Compound; Space group; System; Functional; Remark; Result
YCuTeSe; P2₁/c; vacancy on the Cu sublattice; ML-DD-RSH-CAM; further charges may be stable; transition level above valence band (0/-1) 0.00 eV
I impurity in Pt at T = 850 K; -; -; ML-DFT-r2SCAN; -; free energy of segregation to grain boundaries -0.97 eV
Ru₂Si/α-Ga₂O₃(0001) contact; -; -; ML-r²SCAN with HSE06 band edges; this method failed a lab check; electron barrier 0.89 eV
amorphous Ge57Si9As13Se21; -; -; ML-r²SCAN+rVV10; a learned potential made the glass; Young's modulus 56 GPa